Rough figures, taken from calculations and perturbed at random

* Si, Sb in interstitial configuration [+1], diamond-cubic: approximate r2SCAN (remark: In r2SCAN a form with the displaced host atom further from the guest, or the host further rearranged, lies up to 0.3 eV below the lowest compact form) activation energy for migration (in all three dimensions) 1.26 eV
* wurtzite AlN, C interstitial [-2]: approximate r2SCAN (remark: In r2SCAN a form with the displaced host atom further from the guest, or the host further rearranged, lies up to 0.1 eV below the lowest compact form) activation energy for migration (in all three dimensions) 2.2 eV
* ZnSe [F-43m], substitutional Ca on the Zn sublattice diffusing with a Zn vacancy with charge -2, zinc-blende: approximate HSE06 (remark: The r2SCAN search in 128 sites also met a path whose top is at only about 1.3 eV) hopping barrier for long-range diffusion (in all three dimensions) 2.02 eV
* InP, N_P–V_P pair with charge -1, zinc-blende: approximate r2SCAN kinetic barrier to long-range diffusion (in all three dimensions) 2.06 eV
* BN, Ti substituting B and migrating via a B vacancy with charge -2, zinc-blende: approximate r2SCAN rate-limiting migration barrier (in all three dimensions) 4.76 eV
* GaSb [F-43m], Zr migration by the vacancy mechanism, zinc-blende, on Ga's site, paired with a vacancy of Ga, charge -2: approximate HSE06 migration barrier (at least along [1 2 -1]) 2.14 eV
* α-Al2O3, Ta atom at an interstitial site, q = +2, unpaired electrons: 1: approximate HSE06 kinetic barrier to long-range diffusion (along [0 0 1]) 2.7 eV
* 3C-SiC, vanadium hopping between interstitial positions, 2+ charge state, unpaired electrons: 3: approximate DFT-r2SCAN (remark: If the spin changes on the way, to 1 unpaired electrons, the barrier in r2SCAN could be as low as 2.49 eV; If the spin changes on the way, to 1 unpaired electrons, the barrier in HSE06 could be as low as 2.58 eV) 3D migration energy barrier Em 2.87 eV
* TiO2 [I41/amd], N interstitial carrying total charge -1, anatase: approximate r2SCAN long-range migration barrier (within the (0 0 1) plane) 1.94 eV
* HfZrO4 [Pc], C migration by the interstitial mechanism, ordered ferroelectric, charge +4: approximate HSE06 migration barrier (along [1 0 0]) 0.85 eV
* AlAs [F-43m], vacancy-mediated iron diffusion, zinc-blende, on Al's site, paired with a vacancy of Al, charge -3, unpaired electrons: 5: approximate HSE06 migration barrier (in all three dimensions) 1.83 eV
* Y2O3 [Ia-3], interstitial Ga diffusion, bixbyite, charge +3: approximate r2SCAN migration energy (in all three dimensions) 1.18 eV
* diamond, Ni in interstitial configuration with charge 0: approximate r2SCAN activation energy for migration (in all three dimensions) 0.8 eV
* GaAs, Cr_i with charge +1, zinc-blende, unpaired electrons: 5: approximate r2SCAN rate-limiting migration barrier (in all three dimensions) 0.2 eV
* SrTiO3, +4 state of the interstitial Sn atom, tetragonal: approximate r2SCAN diffusion barrier (in all three dimensions) 1.79 eV
* Sc2O3 [Ia-3], Cl_O–V_O complex in charge state +1, bixbyite: approximate r2SCAN (remark: At the lowest form or the saddle a carrier is only weakly bound, and spreads over much of the supercell) diffusion barrier (in all three dimensions) 2.58 eV
* GaP [F-43m], Ti migration by the interstitial mechanism, zinc-blende, charge +1, unpaired electrons: 3: approximate HSE06 hopping barrier for long-range diffusion (in all three dimensions) 2.25 eV
* BeO [P63mc], interstitial Ge diffusion, wurtzite, charge 0: approximate HSE06 migration energy (within the (0 0 1) plane) 1.22 eV
* garnet Y3Al5O12, interstitially diffusing Cu in charge state +1: approximate r2SCAN migration enthalpy (in all three dimensions) 0.02 eV
* YF3, interstitial Cu atom in charge state +1, orthorhombic: approximate HSE06 migration enthalpy (along [0 1 0]) 1 eV
* SiO2 [P3221], migration of interstitial Pd, α-quartz, charge +1, unpaired electrons: 1: approximate r2SCAN migration barrier (along [0 0 1]) 0.73 eV
* orthorhombic Si2N2O, interstitial Mo atom with charge +2, unpaired electrons: 4: approximate HSE06 migration enthalpy (along [0 0 1]) 0.92 eV
* bcc Mo, Zr(Mo) diffusing via V(Mo): approximate r2SCAN migration energy (in all three dimensions) 1.5 eV
* GaN [P63mc], interstitial W atoms carrying total charge +3, wurtzite, unpaired electrons: 1: approximate HSE06 migration barrier (within the (0 0 1) plane) 1.03 eV